Estimates for ideal, clean interfaces

compound, method, remark, result
TiSe(10-10) grown on Cu2SnTe3(121), surrogate r2SCAN+rVV10, -, work of separation per unit area 0.9 J/m²
Al3Sc(111) coating on SnO2-terminated BaSnO3(001), surrogate r2SCAN+rVV10, this method failed a lab check: a work of adhesion's change between two substrates, interface separation energy 2.2 J/m²
Fm-3m HoS(100) on Pmmn CuTe(001), surrogate r2SCAN+rVV10, -, work of separation per unit area 0.9 J/m²
Li(110) grown on TiGa3(112), surrogate r2SCAN+rVV10, -, work of separation per unit area 1.7 J/m²
Ti(10-11) grown on NbB(111), surrogate r2SCAN+rVV10, -, work of separation per unit area 4.8 J/m²
BaSb2O6(10-12) grown on SnO(001), surrogate r2SCAN+rVV10, -, work of separation per unit area 0.6 J/m²
Imma Zn2SnO4(100) [spinel (110)] on Fm-3m Cs2GeF6(110), surrogate r2SCAN+rVV10, -, work of separation per unit area 0.9 J/m²
TaNi3(010) grown on TiC(100), surrogate r2SCAN+rVV10, -, work of separation per unit area 4.6 J/m²
A15 W(111) grown on Pt6Si5(001), surrogate r2SCAN+rVV10, -, work of separation per unit area 5.2 J/m²
Pm-3m NdHg(111) on I4/mmm MoSi2(110), surrogate r2SCAN+rVV10, -, work of separation per unit area 2.4 J/m²
Fe3C(010) grown on TiO2(100) [P4_2/mnm], surrogate r2SCAN+rVV10, this method failed a lab check: work of separation, work of separation per unit area 2.2 J/m²
CdAs2O6(10-11) grown on MgSiN2(120), surrogate r2SCAN+rVV10, -, work of separation per unit area 1.9 J/m²
P63/m Nb3S4(10-10) on Pm-3m LaZn(110), surrogate r2SCAN+rVV10, -, work of separation per unit area 1.9 J/m²
MoN(10-10) grown on SnF4(001), surrogate r2SCAN+rVV10, this method failed a lab check: work of separation, work of separation per unit area 1.9 J/m²
As(0001) grown on Bi3Se4(0001), surrogate r2SCAN+rVV10, -, work of separation per unit area 0.2 J/m²
Mo5Si3(110) grown on CuAlTe2(110), surrogate r2SCAN+rVV10, this method failed a lab check: work of separation, work of separation per unit area 2.2 J/m²
ZrSiSe(001) grown on Hf3AlN(001), surrogate r2SCAN+rVV10, -, work of separation per unit area 1.7 J/m²
Ti3AlN(100) grown on Li3NbO4(100), surrogate r2SCAN+rVV10, this method failed a lab check: work of separation, work of separation per unit area 2.5 J/m²
IrGe4(0001) grown on MgO2H2(0001), surrogate r2SCAN+rVV10, this method failed a lab check: work of separation, work of separation per unit area 0.3 J/m²
Pt2B(0001) grown on Au(110), surrogate r2SCAN+rVV10, -, work of separation per unit area 2.9 J/m²
YIr2(110) grown on RbLaSe2(10-14), surrogate r2SCAN+rVV10, this method failed a lab check: work of separation, work of separation per unit area 1.5 J/m²
Ir(111) coating on B-terminated HfB2(0001), surrogate r2SCAN+rVV10, "this method has passed no lab check, and failed one on pairs that react", interface separation energy 4.9 J/m²
WSe2(0001) grown on CuAlTe2(110), surrogate r2SCAN+rVV10, -, work of separation per unit area 0.2 J/m²
I-42m Cu2HgGeS4(001) on F-43m CuCl(100), surrogate r2SCAN+rVV10, -, work of separation per unit area 1 J/m²